Machine-learning estimates, not calculations

ML-estimated HSE06 predicts that the Mg_Hf-P_Hf complex in monoclinic HfO2 in P21/c (remark: shallow levels aren't counted) has a transition level below conduction band (-1/-3) of 1.23 eV. ML-predicted HSE06 predicts that Fe substituting for Al and Te substituting for O on neighbouring sites in α-Al2O3 in R-3c (remark: shallow levels aren't counted) has a +1/0 thermodynamic level below the CBM of 5.67 eV.